Estimates only: a machine-learned model predicted what each named method would give, and no value below is a calculation or measurement. Some random noise has been added.

System: the Zr5Ge3/Si(001) heterointerface hosting an interstitial ruthenium atom (remark: an idealized interface); functional: ML-r²SCAN; segregation energy (best interface site versus semiconductor bulk, negative values favour pile-up): -2.8 eV.
In ML-r²SCAN, the impurity-modified work of separation associated with the Ta(110)/N-terminated ε-Fe2N-structured Ta2N(-12-11) boundary decorated with 10.8 atoms/nm² of hydrogen (remark: not checked against measurements) is 2.8 J m⁻².
As for an interstitial boron atom sitting between the Sc5Si3 film and the Si(111) surface (remark: an idealized interface), the segregation energy (minimum dopant energy over interface sites minus its energy within the semiconductor) with ML-r²SCAN comes out at about -2.74 eV.
We report the ML-HSE06 E_bind for neutral defects (positive if bound) for O on Ge's site next to interstitial vanadium in diamond-cubic Ge (Fd-3m) as 3.4 eV.
ML-HSE06 | the Mn_i–W_i pair in zinc-blende GaSb (F-43m) | binding energy of the complex for neutral defects (positive = bound) | 2.2 eV
Density functional theory with ML-r²SCAN puts the relaxed separation work (lower of the values for leaving the impurity on the film or on the substrate) for the In(101)-on-lithium niobate-structured LiNbO3(11-20) interface carrying fluorine at an areal density of 2.4 nm^-2 (remark: not checked against measurements) at 0.8 J m⁻².
The short answer is that the ML-r²SCAN segregation energy (energy change on moving the dopant from inside the semiconductor to its most stable interface site) for the aluminum-on-Ge substitution at the interface that Ge(111) forms with Mo3Ge (remark: an idealized interface) is -1.0 eV.
Modelling the vanadium interstitial at the Ta2AlC/Si(111) interface (remark: an idealized interface) with ML-r²SCAN, one finds that the interface segregation energy (lowest-energy interface site minus semiconductor bulk site) is about -1.8 eV.
At the ML-HSE06 level, the incremental binding energy (separate cluster and interstitial minus the combined complex, all neutral) for one niobium atom in an interstitial position attached to the vacancy-dopant cluster Si2V in diamond-cubic germanium (Fd-3m) is 3.81 eV.
Density functional theory with ML-r²SCAN puts the dopant segregation energy for tantalum at an interstitial site placed at the amorphous HfO1.22N0.52-on-SiGe(001) interface (remark: an idealized interface; a learned potential made the glass) at -2.8 eV.
The predicted relaxed separation work for La(001) in contact with A-type sesquioxide-structured La2O3(0001) across an interface containing boron at an areal density of 7.5 nm^-2 (remark: not checked against measurements), using ML-r²SCAN, is 0.85 J m⁻².
According to ML-r²SCAN, the minimum segregation energy (interface minus semiconductor interior, at the most favourable site) for HfZn2 (relaxed from COD 7221109) on Si(110) with carbon at a site normally held by Si at the interface (remark: an idealized interface) equals -0.69 eV.
Within ML-r²SCAN, the minimum segregation energy (interface minus semiconductor interior, at the most favourable site) for the Ni/SiGe(110) interface with an extra copper atom between lattice sites (remark: an idealized interface) comes to -1.60 eV.
